tetragonal LaOBr (001)/Ni$_{2}$FeGe (111) (Fm-3m)
functional: ML-r2SCAN+rVV10
remark: this method failed a lab check
W$_{sep}$: 0.62 J/m²

cubic CoSi$_{2}$ (111)/rhombohedral CsGeI$_{3}$ (11-20)
functional: ML-r2SCAN+rVV10
remark: this method failed a lab check
W$_{sep}$: 0.34 J/m²

orthorhombic Ag$_{3}$Sn (001)/zircon-type ZrSiO$_{4}$ (100)
functional: ML-r2SCAN+rVV10
remark: this method failed a lab check
W$_{sep}$: 0.63 J/m²

tetragonal CoPt (001)/hexagonal Ru (0001), coincidence cell 3
functional: ML-r2SCAN+rVV10
remark: this method failed a lab check
W$_{sep}$: 5.25 J/m²

tetragonal PrOCl (001)/cubic SrPd$_{2}$ (100), coincidence cell 2
functional: ML-r2SCAN+rVV10
remark: this method failed a lab check
W$_{sep}$: 0.76 J/m²

pyrite-type PdAs$_{2}$ (100)/cubic CsAu (110)
functional: ML-r2SCAN+rVV10
remark: this method failed a lab check
W$_{sep}$: 0.76 J/m²

C2/c Bi2Se3O10(100) on I-42d CuInS2(110)
functional: ML-r2SCAN+rVV10
remark: this method failed a lab check
W$_{sep}$: 0.42 J/m²

cubic SrTl (110)/4H SiC (0001)A
functional: ML-r2SCAN+rVV10
remark: this method failed a lab check
W$_{sep}$: 2.31 J/m²

P63/mmc Dy(10-10) on Fm-3m Al(111)
functional: ML-r2SCAN+rVV10
remark: this method failed a lab check
W$_{sep}$: 2.44 J/m²

rock-salt LaBi (100)/cubic HoTl (111)
functional: ML-r2SCAN+rVV10
remark: this method failed a lab check
W$_{sep}$: 1.34 J/m²

hexagonal TiB$_{2}$ (10-12)/cubic CaO (100)
functional: ML-r2SCAN+rVV10
remark: this method failed a lab check
W$_{sep}$: 1.66 J/m²

tetragonal Sn (110)/TiSi$_{2}$ (010) (Fddd)
functional: ML-r2SCAN+rVV10
remark: this method failed a lab check
W$_{sep}$: 1.82 J/m²